Surrogate-model predictions

The La_Al substitutional defect directly beside a single P atom replacing O in α-Al2O3 was studied in surrogate HSE06, where its binding energy with the Fermi level at the conduction band's bottom equals 0.21 eV.
A vacancy of Si next to interstitial Co in silicon was studied in surrogate HSE06, where its charge-neutral pair binding energy equals 2.11 eV.
A single Nb atom replacing Hf and Zr on the Hf sublattice on neighbouring sites in monoclinic HfO2 was studied in estimated HSE06, where its binding energy (positive if they attract) (Fermi level at the conduction band's bottom) equals -0.09 eV.
Ba occupying one Zr site and one Si atom in place of a host Zr atom side by side in monoclinic ZrO2 was studied in estimated HSE06, where its charge-neutral pair binding energy equals 1.8 eV.
Within ML-HSE06, Be at a site normally held by C and the Ge-on-Si substitution on neighbouring sites in 4H-SiC is found to have a binding energy in the neutral charge state of 0.45 eV.
Within ML-HSE06, a sodium atom occupying a zirconium site next to a Zn_Hf substitution in HfZrO4 in Pc (an ordered alloy) is found to have a binding energy (attraction positive) for Na_Zr(-1) + Zn_Hf(0) → Na_Zr–Zn_Hf(-1) of 1.3 eV.